Estimated by a model fitted to DFT

Within ML-estimated r2SCAN+rVV10, BiAlO3(11-20) [R3c] with a MoO2(101) [P4_2/mnm] overlayer (remark: this method failed a lab check: work of separation) is found to have a work of separation of 1.85 J/m².